Compound  Symmetry  System  Method  Remark  Result
Al3NbTe4  P-43m  -  ML-HSE06  -  electronic contribution to the dielectric constant 8.5
LiSrCuGeSe4  I-4  (100) surface  ML-r2SCAN+rVV10  -  ionization energy 5.30 eV
orthorhombic NiSi(001) on a cubic MgS(100) substrate  -  -  ML-r2SCAN+rVV10 with HSE06 band edges  this method failed a lab check  Schottky barrier to the conduction band 1.32 eV
amorphous Si58Zr21Ni11La10 oxynitride with 28% N  -  -  ML-r2SCAN with HSE06's shift  a learned potential made the glass; this method failed a lab check  estimated Tauc gap energy E<sub>T</sub> 4.10 eV
TaPaBaO<sub>6</sub>  P-31c  tungsten dopant on a tantalum site  ML-DD-RSH-CAM  further charges may be stable  (1+/0) charge transition level above the VBM 4.67 eV
Ca4 O8 Ru1 Sb1  No. 65  -  ML-r2SCAN+U  -  effective mass of electrons 13.9 m0
glassy Al<sub>2</sub>O<sub>3</sub>–B<sub>2</sub>O<sub>3</sub>–SiO<sub>2</sub> (58.8 mol% Al<sub>2</sub>O<sub>3</sub>, 16.7 mol% B<sub>2</sub>O<sub>3</sub>, 24.6 mol% SiO<sub>2</sub>)  -  -  ML-r2SCAN+rVV10  a learned potential made the glass  density ρ 2.81 g/cc
UCrN  P4/nmm  -  ML-r2SCAN+rVV10, from the Fermi surface  -  ⟨ħω_p⟩ 2.96 eV
amorphous Hf51La31Zr12Mg6 oxide  -  -  ML-r2SCAN with HSE06's shift  a learned potential made the glass; this method failed a lab check  estimated Tauc gap energy E<sub>T</sub> 5.41 eV
InAlP2  P-4m2  interstitial Li  an ML model of the study of a defect (r2SCAN, against HSE06's band edges)  further charges may be stable  defect formation energy at mid-gap under the most favorable growth conditions 0.36 eV
Pt<sub>5</sub>Pd<sub>3</sub>  Cm  -  ML-r2SCAN  -  E<sub>form</sub> -0.01 eV atom⁻¹
Ca in Al at 450 K  -  -  ML-r2SCAN  -  Gibbs free energy of grain boundary segregation -1.12 eV
Zn<sub>2</sub>Ni<sub>7</sub>Ca<sub>3</sub>  R-3m  -  ML-r2SCAN  -  bare plasma frequency ω<sub>pl</sub> 2.86 eV
glassy H<sub>54</sub>Co<sub>37</sub>Y<sub>9</sub> (density 2.194 g/cm³)  -  -  ML-r2SCAN+rVV10  a learned potential made the glass  per-atom formation energy -0.04 eV atom⁻¹
H<sub>10</sub>C<sub>14</sub>N<sub>12</sub>O<sub>9</sub>  P3c1  (10-12) slab  ML-r2SCAN+D4  -  ionization energy 6.63 eV
W<sub>2</sub>P  I4/mcm  (111) slab  ML-r2SCAN  -  specific surface energy 2.14 J/m^2
RhGa on c-BN(110)  -  -  ML-r2SCAN with HSE06 band edges  this method failed a lab check  Schottky barrier to the conduction band 2.68 eV
PdSn deposited on AlGaN<sub>2</sub>(000-1)  -  -  ML-r2SCAN  -  interface energy E<sub>int</sub> 2.17 J/m^2
Ni<sub>15</sub>S<sub>32</sub>  C2/m  S–Ni antisite pair, charge: 0  ML-r2SCAN+rVV10  -  ΔE for site exchange of a nearby atom pair 2.34 eV
Gd2VO5  P21/m  (10-2) surface, from the bulk band edges  ML-HSE06  -  ionization energy 5.66 eV
SnCaK<sub>2</sub>Cl<sub>6</sub>  P2<sub>1</sub>/c  -  ML-r2SCAN+rVV10  -  effective mass of electrons 1.20 m0
ZnAu<sub>3</sub>Sc<sub>4</sub>  R-3m  (11-20) slab  ML-r2SCAN  -  specific surface energy 1.27 J/m^2
Zn<sub>7</sub>Li<sub>2</sub>  P-31m  -  ML-r2SCAN  -  bare plasma frequency ω<sub>pl</sub> 7.26 eV
Y2C on AlN(0001)  -  -  ML-r2SCAN with HSE06 band edges  this method failed a lab check  Schottky barrier to the conduction band 2.63 eV
PbIn<sub>3</sub>Nb<sub>3</sub>Sr<sub>6</sub>O<sub>20</sub>  P3  -  ML-HSE06  -  estimated bandgap 3.69 eV
Zn0.75Mg0.25Se/In0.625Al0.375As0.6875Sb0.3125 on In0.875Al0.125As(001)  -  -  ML-HSE06+SOC  this method failed a lab check  conduction band offset of In<sub>0.625</sub>Al<sub>0.375</sub>As<sub>0.6875</sub>Sb<sub>0.3125</sub> with respect to Zn<sub>0.75</sub>Mg<sub>0.25</sub>Se -0.17 eV
Mn(Zr4H4N2)2(SeZrN)2  C2/m  -  ML-r2SCAN+rVV10  without LO-TO splitting  highest-frequency Γ mode without LO–TO splitting 1351 cm^-1
glassy Ga<sub>10</sub>Ge<sub>30</sub>Se<sub>60</sub>  -  -  an ML model of a learned potential  -  density ρ 4.47 g/cc
AlScYLaO<sub>6</sub>  P4<sub>2</sub>  -  ML-r2SCANh  -  E<sub>form</sub> -3.73 eV atom⁻¹
monolayer MoTe<sub>2</sub>/Bi(0001)  -  -  ML-r2SCAN+rVV10  -  work of separation without relaxation 0.30 J/m^2
CoAs deposited on c-BN(110)  -  -  ML-r2SCAN with HSE06 band edges  this method failed a lab check  Schottky barrier to the conduction band 2.93 eV
Re<sub>2</sub>KS<sub>6</sub>  Fd-3m  neutral sulfur vacancy, under sulfur-rich conditions  ML-r2SCAN  -  formation energy E<sub>f</sub> 1.34 eV